Learned estimates of DFT results for known or invented materials (not calculations):

Th₅NiN₄ (R3m) by ML-DFT-r2SCAN -> imaginary part of the dielectric constant due to interband transitions at 0.75 eV 52
Ba3TiIr2O9 (P63/mmc) by ML-DFT-r2SCAN -> imaginary part of the dielectric constant due to interband transitions at 0.75 eV 3.34
Ga₂Cr₁₈Nb₃C₄ (Amm2) by ML-DFT-r2SCAN -> imaginary part of the dielectric constant due to interband transitions at 0.75 eV 49.1
InAu₂Lu₂ (P4/mbm) by ML-DFT-r2SCAN -> imaginary part of the dielectric constant due to interband transitions at 0.75 eV 48.7
Ga₂Rh₃Ta (P4/mmm) by ML-DFT-r2SCAN -> imaginary part of the dielectric constant due to interband transitions at 0.75 eV 20.9
SnTl₂Sr₃ (Cmmm) by ML-DFT-r2SCAN -> imaginary part of the dielectric constant due to interband transitions at 0.75 eV 39.9
GaCo₂Pr₂ (Immm) by ML-DFT-r2SCAN -> imaginary part of the dielectric constant due to interband transitions at 0.75 eV 46.4
TlAu₂TbAs₂ (P-3m1) by ML-DFT-r2SCAN -> imaginary part of the dielectric constant due to interband transitions at 0.75 eV 20.1
O₆RhPd (P-4m2) by ML-DFT-r2SCAN -> imaginary part of the dielectric constant due to interband transitions at 0.75 eV 20.6
GaBaSe₂ (I4/mcm) by ML-r²SCAN+rVV10 -> imaginary part of the dielectric constant due to interband transitions at 0.75 eV 1.39
Sn₄MnTi (P6₂22) by ML-DFT-r2SCAN -> imaginary part of the dielectric constant due to interband transitions at 0.75 eV 67
Zr₂CaP₃ (Immm) by ML-DFT-r2SCAN -> imaginary part of the dielectric constant due to interband transitions at 0.75 eV 10.3
Rh₃Cu₃S₈ (R-3m) by ML-DFT-r2SCAN -> imaginary part of the dielectric constant due to interband transitions at 0.75 eV 18.2
Cu₈Mg₃Y (R3m) by ML-DFT-r2SCAN -> imaginary part of the dielectric constant due to interband transitions at 0.75 eV 72
Zn₂Na₃Sr₄ (C2/m) by ML-DFT-r2SCAN -> imaginary part of the dielectric constant due to interband transitions at 0.75 eV 41.5
RhPtSn2 (P-3m1) by ML-DFT-r2SCAN -> imaginary part of the dielectric constant due to interband transitions at 0.75 eV 12.5
Ca2Ag2Mg3 (C2/m) by ML-DFT-r2SCAN -> imaginary part of the dielectric constant due to interband transitions at 0.75 eV 51.0
La₄Sb₂AsS (P2/m) by ML-r²SCAN+rVV10 -> imaginary part of the dielectric constant due to interband transitions at 0.75 eV 0.52
Ca2YGa2Ag5Pd6 (Cmmm) by ML-DFT-r2SCAN -> imaginary part of the dielectric constant due to interband transitions at 0.75 eV 51.2
PdZn₂Sc₄ (R-3m) by ML-DFT-r2SCAN -> imaginary part of the dielectric constant due to interband transitions at 0.75 eV 50.7
Pt₈Cu₃Al₆Sc₃Mg₄ (P3m1) by ML-DFT-r2SCAN -> imaginary part of the dielectric constant due to interband transitions at 0.75 eV 58
In₂Pt₄Y₃ (C2/m) by ML-DFT-r2SCAN -> imaginary part of the dielectric constant due to interband transitions at 0.75 eV 50.3
Hf3Pd2Zn4 (C2/m) by ML-DFT-r2SCAN -> imaginary part of the dielectric constant due to interband transitions at 0.75 eV 41.3
Bi₃Mn₆LaCa₂O₁₈ (I4mm) by ML-r²SCAN+U -> imaginary part of the dielectric constant due to interband transitions at 0.75 eV 5.6
W₄Mn₆O₅ (Pnnm) by ML-DFT-r2SCAN -> imaginary part of the dielectric constant due to interband transitions at 0.75 eV 21.6
Ag₂PdCa₅ (Pbam) by ML-DFT-r2SCAN -> imaginary part of the dielectric constant due to interband transitions at 0.75 eV 48.4
Al₁₀Ir₂La (Cmcm) by ML-DFT-r2SCAN -> imaginary part of the dielectric constant due to interband transitions at 0.75 eV 43.9
Pu8RhIn2 (C2/m) by ML-DFT-r2SCAN -> imaginary part of the dielectric constant due to interband transitions at 0.75 eV 57
Ho3Os4Ge13 (Pm-3n) by ML-DFT-r2SCAN -> imaginary part of the dielectric constant due to interband transitions at 0.75 eV 24.3
In₄Ag₃YSr₂ (P-6m2) by ML-DFT-r2SCAN -> imaginary part of the dielectric constant due to interband transitions at 0.75 eV 38.8
PtY₂Si₃ (Fmmm) by ML-DFT-r2SCAN -> imaginary part of the dielectric constant due to interband transitions at 0.75 eV 16.6
In₄TiSiO₆ (I4/mmm) by ML-DFT-r2SCAN -> imaginary part of the dielectric constant due to interband transitions at 0.75 eV 4.51